compound, method, remark, result
β-Al1.25Ga0.75O3/β-Al0.5In0.5GaO3 on β-Al0.5Ga1.5O3(001), an ML model of a dielectric-dependent hybrid + SOC, this method failed a lab check, valence band step from β-Al0.5In0.5GaO3 to β-Al1.25Ga0.75O3 -0.50 eV
Sr0.5Pb0.5SnO3/LaGaO3 on KTaO3(001), an ML model of a dielectric-dependent hybrid + SOC, this method failed a lab check, valence band step from LaGaO3 to Sr0.5Pb0.5SnO3 0.55 eV
β-Al0.25In0.5Ga1.25O3/β-Al0.75Ga1.25O3 on β-Al1.25In0.25Ga0.5O3(001), an ML model of a dielectric-dependent hybrid + SOC, this method failed a lab check, valence band step from β-Al0.75Ga1.25O3 to β-Al0.25In0.5Ga1.25O3 0.30 eV
Sr0.5Pb0.5Sn0.75Ti0.25O3–PbHfO3 heterointerface on a (001) GdScO3 substrate, an ML model of a dielectric-dependent hybrid + SOC, this method failed a lab check, valence band step from PbHfO3 to Sr0.5Pb0.5Sn0.75Ti0.25O3 -0.14 eV
Pb0.5Sr0.5HfO3–BaGe0.75Ti0.25O3 heterointerface on a (001) Ba0.5Pb0.5TiO3 substrate, an ML model of a dielectric-dependent hybrid + SOC, this method failed a lab check, valence band step from BaTi0.25Ge0.75O3 to Sr0.5Pb0.5HfO3 0.80 eV
Na0.5K0.5NbO3–AgTaO3 heterointerface on a (001) SrTiO3 substrate, an ML model of a dielectric-dependent hybrid + SOC, this method failed a lab check, valence band step from AgTaO3 to K0.5Na0.5NbO3 -0.59 eV
KSb0.25Ta0.75O3–SrTi0.75Hf0.25O3 heterointerface on a (001) NdScO3 substrate, an ML model of a dielectric-dependent hybrid + SOC, this method failed a lab check, valence band step from SrHf0.25Ti0.75O3 to KTa0.75Sb0.25O3 -0.39 eV
K0.5Ag0.5Nb0.5Sb0.5O3/CaSnO3 on NdScO3(001), an ML model of a dielectric-dependent hybrid + SOC, this method failed a lab check, valence band step from CaSnO3 to K0.5Ag0.5Nb0.5Sb0.5O3 0.73 eV
SrHfO3–KTaO3 heterointerface on a (001) KTa0.25Nb0.75O3 substrate, an ML model of a dielectric-dependent hybrid + SOC, this method failed a lab check, valence band step from KTaO3 to SrHfO3 -0.19 eV
KTaO3/BiGaO3 on NdGaO3(001), an ML model of a dielectric-dependent hybrid + SOC, this method failed a lab check, valence band step from BiGaO3 to KTaO3 -1.10 eV
Sr0.5Ca0.5Zr0.5Ti0.5O3–SrSn0.25Hf0.75O3 heterointerface on a (001) SrTiO3 substrate, an ML model of a dielectric-dependent hybrid + SOC, this method failed a lab check, valence band step from SrHf0.75Sn0.25O3 to Sr0.5Ca0.5Zr0.5Ti0.5O3 0.37 eV
PbTiO3–CaTiO3 heterointerface on a (001) BiScO3 substrate, an ML model of a dielectric-dependent hybrid + SOC, this method failed a lab check, valence band step from CaTiO3 to PbTiO3 0.99 eV
β-Al0.25In0.25Ga1.5O3–β-Ga0.75Al1.25O3 heterointerface on a (−201) β-Al0.75Ga1.25O3 substrate, an ML model of a dielectric-dependent hybrid + SOC, this method failed a lab check, valence band step from β-Al1.25Ga0.75O3 to β-Al0.25In0.25Ga1.5O3 0.49 eV
Pb0.5Sr0.5HfO3–KTaO3 heterointerface on a (001) PbSnO3 substrate, an ML model of a dielectric-dependent hybrid + SOC, this method failed a lab check, valence band step from KTaO3 to Sr0.5Pb0.5HfO3 0.77 eV
β-In0.5Al0.5GaO3–β-Ga0.75Al1.25O3 heterointerface on a (010) β-In0.25Ga1.75O3 substrate, an ML model of a dielectric-dependent hybrid + SOC, this method failed a lab check, valence band step from β-Al1.25Ga0.75O3 to β-Al0.5In0.5GaO3 0.24 eV
KTaO3/La0.5Y0.5ScO3 on PrScO3(001), an ML model of a dielectric-dependent hybrid + SOC, this method failed a lab check, valence band step from La0.5Y0.5ScO3 to KTaO3 0.05 eV